Machine-learning estimates, not calculations

| Formula | Symmetry | System | Functional | Result |
|---|---|---|---|---|
| monoclinic hafnium oxide | P2_1/c | Li_i–Re_Hf center | ML-HSE06 | complex binding energy for Re_Hf²⁻ + Li_i⁺ → (Re_Hf-Li_i)⁻ (positive if bound) 1.09 eV |
| InGaZnO4 (IGZO) | P2/m | Cd_In–Cd_In center, an ordered alloy | ML-estimated HSE06 | complex binding energy for Cd_In⁻ + Cd_In⁻ → (Cd_In-Cd_In)²⁻ (positive if bound) -0.37 eV |
| theta-alumina | C2/m | Li_i–La_Al center | estimated HSE06 | complex binding energy for Fermi level at the valence band maximum (positive if bound) -0.31 eV |
| alpha-quartz GeO2 | P3121 | F on O's site next to interstitial C | surrogate HSE06 | complex binding energy for F_O⁺ + C_i²⁺ → (F_O-C_i)³⁺ (positive if bound) -0.99 eV |
| diamond cubic silicon | - | C_i–F_Si center | ML-estimated HSE06 | complex binding energy for F_Si⁺ + C_i⁰ → (F_Si-C_i)⁺ (positive if bound) 3.3 eV |
| 4H-silicon carbide | P6_3mc | Co_i–Be_Si center | ML-HSE06 | complex binding energy for Be_Si⁻ + Co_i²⁺ → (Be_Si-Co_i)⁺ (positive if bound) 2.62 eV |
| BN (boron nitride) | F-43m | Cl_i–O_N center | ML-estimated HSE06 | complex binding energy for O_N⁺ + Cl_i⁺ → (O_N-Cl_i)²⁺ (positive if bound) -0.72 eV |
| zinc-blende SiGe | F-43m | K_i–As_Si center, an ordered alloy | ML-estimated HSE06 | complex binding energy for As_Si⁺ + K_i⁺ → (As_Si-K_i)²⁺ (positive if bound) -0.3 eV |
| ZnO | - | K incorporated on the Zn sublattice neighboring Si incorporated on the O sublattice | ML-predicted HSE06 | complex binding energy for K_Zn⁺ + Si_O⁴⁺ → (K_Zn-Si_O)⁵⁺ (positive if bound) 4.84 eV |
| HfZrO4 (HZO) | Pc | V_Zr–Te_O center, an ordered alloy | surrogate HSE06 | complex binding energy for Te_O²⁺ + V_Zr²⁻ → (Te_O-V_Zr)⁰ (positive if bound) 5.88 eV |
| bixbyite indium oxide | Ia-3 | Ni_i–Ni_In center | surrogate HSE06 | complex binding energy for Ni_In⁰ + Ni_i²⁺ → (Ni_In-Ni_i)²⁺ (positive if bound) 0.57 eV |
| alpha-quartz SiO2 | P3221 | Sc on Si's site next to interstitial K | ML-predicted HSE06 | complex binding energy for Fermi level at the conduction band minimum (positive if bound) -0.11 eV |
| Si2N2O | Cmc21 | C on O's site next to Zr on Si's site | ML-predicted HSE06 | complex binding energy for C_O⁻ + Zr_Si⁰ → (C_O-Zr_Si)⁻ (positive if bound) -0.01 eV |
| m-zirconia | - | Cu_Zr–As_Zr center | surrogate HSE06 | complex binding energy for As_Zr⁺ + Cu_Zr⁺ → (As_Zr-Cu_Zr)²⁺ (positive if bound) 0.45 eV |
| beta-Ga2O3 | C2/m | As on O's site next to Ge on Ga's site | ML-HSE06 | complex binding energy for As_O⁻ + Ge_Ga⁺ → (As_O-Ge_Ga)⁰ (positive if bound) 0.77 eV |
| C-type yttrium oxide | - | Sr_Y–Cd_Y center | ML-predicted HSE06 | complex binding energy for Cd_Y⁰ + Sr_Y⁻ → (Cd_Y-Sr_Y)⁻ (positive if bound) 0.29 eV |
| cubic zinc sulfide | - | P_Zn–Cu_Zn center | ML-HSE06 | complex binding energy for Cu_Zn⁰ + P_Zn⁺ → (Cu_Zn-P_Zn)⁺ (positive if bound) 0.28 eV |
| wurtzite beryllium oxide | - | N_i–Si_Be center | ML-estimated HSE06 | complex binding energy for Si_Be²⁺ + N_i⁻ → (Si_Be-N_i)⁺ (positive if bound) 2.55 eV |
| molybdenite (molybdenum disulfide) | P6_3/mmc | Fe_i–Cl_S center | ML-HSE06 | complex binding energy for Fermi level at the valence band maximum (positive if bound) -0.72 eV |
| diamond-cubic germanium | Fd-3m | K_Ge–As_Ge center | ML-estimated HSE06 | complex binding energy for As_Ge⁺ + K_Ge⁻ → (As_Ge-K_Ge)⁰ (positive if bound) 1.21 eV |
| wurtzite GaN | P63mc | Y on Ga's site next to Y on Ga's site | ML-predicted HSE06 | complex binding energy for neutral defects (positive if bound) -0.11 eV |
| zinc-blende cadmium telluride | - | Sc_Cd–Ag_Cd center | ML-predicted HSE06 | complex binding energy for neutral defects (positive if bound) 1.65 eV |
| beta-Si3N4 | P63/m | Br on N's site next to Sn on Si's site | ML-estimated HSE06 | complex binding energy for Br_N²⁺ + Sn_Si⁰ → (Br_N-Sn_Si)²⁺ (positive if bound) 0.06 eV |
| rutile tin dioxide | - | Co_i–V_Sn center | ML-estimated HSE06 | complex binding energy for neutral defects (positive if bound) 5.2 eV |
| zinc-blende AlAs | F-43m | B on Al's site next to Hf on Al's site | ML-estimated HSE06 | complex binding energy for neutral defects (positive if bound) 0.15 eV |
| diamond (carbon) | - | Ni_i–Ge_C center | surrogate HSE06 | complex binding energy for Ge_C⁰ + Ni_i⁺ → (Ge_C-Ni_i)⁺ (positive if bound) 0.11 eV |
| sphalerite zinc selenide | - | Co_i–Be_Zn center | surrogate HSE06 | complex binding energy for Be_Zn⁰ + Co_i⁺ → (Be_Zn-Co_i)⁺ (positive if bound) 0.2 eV |
| wurtzite aluminum nitride | P6_3mc | Fe_Al–Ca_Al center | ML-HSE06 | complex binding energy for Ca_Al⁻ + Fe_Al⁰ → (Ca_Al-Fe_Al)⁻ (positive if bound) 0.16 eV |
| MgO | Fm-3m | As on O's site next to Re on Mg's site | ML-HSE06 | complex binding energy for Fermi level in the middle of the gap (positive if bound) 2.23 eV |
| cubic Sc2O3 | Ia-3 | Al on Sc's site next to Y on Sc's site | ML-predicted HSE06 | complex binding energy for Al_Sc⁻ + Y_Sc⁰ → (Al_Sc-Y_Sc)⁻ (positive if bound) 0.18 eV |
| zinc-blende GaAs | F-43m | Cl on As's site next to La on Ga's site | ML-predicted HSE06 | complex binding energy for Cl_As²⁺ + La_Ga⁰ → (Cl_As-La_Ga)²⁺ (positive if bound) 0.51 eV |
| ZnTe | F-43m | C on Te's site next to a vacancy of Te | ML-predicted HSE06 | complex binding energy for C_Te²⁻ + V_Te²⁺ → (C_Te-V_Te)⁰ (positive if bound) 1.24 eV |